# Values estimated by a neural network for possibly hypothetical materials

When AgBiCl$_6$Ge (P4$_2$nm) is calculated with ML-HSE06, the predicted smallest direct band-gap energy E$_g$,dir is 3.28 eV.
We ran ML-r2SCAN on the intermetallic HfPt$_7$(112) surface (I4/mmm) and found that its mean of the two principal surface stresses (tension positive) is 3.83 N/m.